According to ML-r2SCAN+U and HSE06, Sr$_{4}$Mn$_{3}$O$_{10}$ (strontium manganese oxide) in Cmce has an electronic dipole polarizability of 27.6 Å³ per formula unit.

At the ML-HSE06 level, TlLa$_{3}$O$_{6}$ (thallium lanthanum oxide) in R$\bar{3}$ shows an electronic dipole polarizability of 21.5 Å³ per formula unit.

At the ML-HSE06 level, Pt$_{2}$HfO$_{6}$ (platinum hafnium oxide) in P$\bar{3}$1m shows an electronic dipole polarizability of 15.8 Å³ per formula unit.

At the ML-r2SCAN level, AgNbWO$_{6}$ (silver niobium tungsten oxide) in R3 shows an electronic dipole polarizability of 17.4 Å³ per formula unit.

According to ML-r2SCAN, RbScHCoV$_{2}$O$_{9}$ in P$\bar{1}$ has an electronic dipole polarizability of 23.3 Å³ per formula unit.

At the ML-HSE06 level, K2NdP5O15 in Cc shows an electronic dipole polarizability of 25.1 Å³ per formula unit.

At the ML-HSE06 level, Li2MnTeO6 in R3 shows an electronic dipole polarizability of 12.4 Å³ per formula unit.

At the ML-HSE06 level, CuLa$_{4}$O$_{7}$ (copper lanthanum oxide) in Cmcm shows an electronic dipole polarizability of 23.5 Å³ per formula unit.

At the ML-HSE06 level, sodium antimonate in R$\bar{3}$ shows an electronic dipole polarizability of 6.21 Å³ per formula unit.

At the ML-HSE06 level, Cu$_{3}$(OH)$_{2}$F$_{4}$ in P2$_{1}$/c shows an electronic dipole polarizability of 9.7 Å³ per formula unit.

According to ML-HSE06, Ra$_{2}$YUO$_{6}$ (radium yttrium uranium oxide) in I4/m has an electronic dipole polarizability of 20.4 Å³ per formula unit.

At the ML-r2SCAN and r2SCAN+rVV10 level, BaGa$_{2}$As$_{2}$ (barium gallium arsenide) in P2$_{1}$/c shows an electronic dipole polarizability of 23.7 Å³ per formula unit.

According to ML-HSE06, TeO$_{2}$(OH)$_{2}$ in Cmce has an electronic dipole polarizability of 7.5 Å³ per formula unit.

At the ML-r2SCAN+U and HSE06 level, Ga2Cu5Pt2RhO10 in R-3c shows an electronic dipole polarizability of 36.1 Å³ per formula unit.

At the ML-HSE06 level, Sr$_{2}$MgTe$_{3}$ (strontium magnesium telluride) in P$\bar{3}$m1 shows an electronic dipole polarizability of 30.0 Å³ per formula unit.

At the ML-HSE06 level, GaGeAsS in P3m1 shows an electronic dipole polarizability of 15.8 Å³ per formula unit.